{"formula": "SrRhCuSi2", "sg": "I-4m2", "case": "(112) surface", "xc": "ML-RPBE", "CO adsorption energy (RPBE) [eV]": -1.17}